Neural-network predictions for materials that may not exist

SiGe3 with an a-Zr0.7Ti0.3O2 overlayer was studied in ML-r2SCAN with hybrid band edges (remark: a learned potential made the glass; this method failed a lab check), where its conduction band discontinuity (insulator relative to the semiconductor) equals 1.35 eV.
Within an ML model of the study of adsorption in HSE06+D4 (starting from r2SCAN's structures), the (110) AlPd2Pb surface (Fm-3m) is found to have a HSE06-D4 adsorption energy of CO of -0.88 eV.
Within ML-DFT (r2SCAN), Ta7Ti4CuRu4Rh2 (I4/mmm) is found to have a modulus of rigidity (G) of 88 GPa.
Within an ML model of the study of a defect (r2SCAN+rVV10, against HSE06's band edges), the H interstitial in silicon carbide (SiC) (P6_3mc) (remark: further charges may be stable) is found to have a formation energy of the defect with the Fermi level at mid-gap, under growth conditions that favour it of 3.02 eV.
Within ML-DFT (r2SCAN), RhBi2 on AlGaN2(000-1) is found to have an interfacial energy of 2.20 J m-2.
Within ML-r2SCAN+rVV10, a-Ge9As12Sb15S64 (remark: a learned potential made the glass) is found to have a per-atom formation energy of -0.17 eV atom⁻¹.
a-Ta0.69Ba0.16Si0.15O0.731N0.969 was studied in ML-r2SCAN+rVV10 (remark: a learned potential made the glass), where its density equals 7.63 g/cm³.
Within ML-DFT (r2SCAN), Li4VNb3O12 (R3) is found to have a direction-averaged coefficient of linear thermal expansion (CLTE) at room temperature of 14.2 10⁻⁶/K.
Pm-3m CoGa(110) on P42/nmc HfO2(001) was studied in ML-r2SCAN+rVV10 with HSE06 band edges (remark: this method failed a lab check), where its Schottky barrier Φn equals 1.87 eV.
a-Ga28Te43Se25S4 was studied in ML-r2SCAN with HSE06's shift (remark: a learned potential made the glass; this method failed a lab check), where its predicted Tauc bandgap Eg equals 0.85 eV.
A substitutional Pd impurity at the Cd site in MgCdSe2 (P-4m2) was studied in ML-hybrid DFT (HSE06) (remark: further charges may be stable), where its trap level Et − Ev (+/0) equals 0.30 eV.
MgTiWO6 (P-31c) was studied in ML-hybrid DFT (HSE06), where its predicted band-gap energy equals 4.32 eV.
tetragonal Nb5Si3 (100)/orthorhombic Sr2Si (100), coincidence cell 2 was studied in ML-r2SCAN+rVV10 with HSE06 band edges (remark: this method failed a lab check), where its Schottky barrier Φn equals 0.14 eV.
Within ML-hybrid DFT (HSE06), manganese(II) telluride (MnTe) (P6_3/mmc) is found to have an electronic part of the relative permittivity (εel) of 10.4.
amorphous Si66Al20Zn14 oxide was studied in ML-r2SCAN+rVV10 (remark: a learned potential made the glass), where its density equals 2.63 g/cm³.
C6H14ClEuN10O7 (P-1) was studied in ML-r2SCAN+rVV10, where its electron effective mass m* equals 27.4 m0.